Estimated by a model fitted to DFT

{"formula": "tetragonal TiSb2(112) with a hexagonal MoN(11-20) overlayer", "xc": "ML-r2SCAN+rVV10", "work of separation [J m-2]": 2.66}
{"formula": "tetragonal Ba2PbO4(001) with an orthorhombic FeB(110) overlayer", "xc": "ML-r2SCAN+rVV10", "remark": "this method failed a lab check: work of separation", "work of separation [J m-2]": 1.28}
{"formula": "ZrSi2-type HfGe2(010) with a B2 TbMg(110) overlayer", "xc": "ML-r2SCAN+rVV10", "work of separation [J m-2]": 2.44}
{"formula": "Fm-3m La(100) on P-1 HfZrO4(001) [baddeleyite (001)]", "xc": "ML-r2SCAN+rVV10", "remark": "this method failed a lab check: work of separation", "work of separation [J m-2]": 2.43}
{"formula": "CuAu(101) on a SrSnO3(001) substrate", "xc": "ML-r2SCAN+rVV10", "remark": "this method failed a lab check: a work of adhesion's change between two substrates", "work of separation [J m-2]": 1.26}
{"formula": "P213 PdGa(111) on Pnma PtSi(100)", "xc": "ML-r2SCAN+rVV10", "work of separation [J m-2]": 3.24}
{"formula": "P63/mmc Dy(10-10) on Fd-3m YRh2(111)", "xc": "ML-r2SCAN+rVV10", "work of separation [J m-2]": 3.29}
{"formula": "TiO2(100) (P4_2/mnm) with a rhombohedral KLaTe2(0001) overlayer", "xc": "ML-r2SCAN+rVV10", "work of separation [J m-2]": 0.25}
{"formula": "rhombohedral CdCl2(0001) with an orthorhombic Ni3B(001) overlayer", "xc": "ML-r2SCAN+rVV10", "remark": "this method failed a lab check: work of separation", "work of separation [J m-2]": 0.43}
{"formula": "CsCl-type PrHg(100) with an orthorhombic Y3Ge5(011) overlayer", "xc": "ML-r2SCAN+rVV10", "work of separation [J m-2]": 2.21}
{"formula": "orthorhombic K2PtS2(001) with a fcc Co(100) overlayer", "xc": "ML-r2SCAN+rVV10", "remark": "this method failed a lab check: work of separation", "work of separation [J m-2]": 0.38}
{"formula": "orthorhombic ScSi(010) with an AlB2-type YbSi2(11-20) overlayer", "xc": "ML-r2SCAN+rVV10", "work of separation [J m-2]": 1.96}
{"formula": "monoclinic Sr2Ru3O10(100) with a hexagonal LaGa2(10-11) overlayer", "xc": "ML-r2SCAN+rVV10", "work of separation [J m-2]": 2.72}
{"formula": "trigonal Te(10-10) with a monoclinic Hf2Te(001) overlayer", "xc": "ML-r2SCAN+rVV10", "remark": "this method failed a lab check: work of separation", "work of separation [J m-2]": 1.03}
{"formula": "Pa-3 CoS2(100) on P6/mmm YCu5(10-10)", "xc": "ML-r2SCAN+rVV10", "work of separation [J m-2]": 3.14}
{"formula": "fluorite CaF2(110) with a L12 VIr3(110) overlayer", "xc": "ML-r2SCAN+rVV10", "remark": "this method failed a lab check: work of separation", "work of separation [J m-2]": 1.33}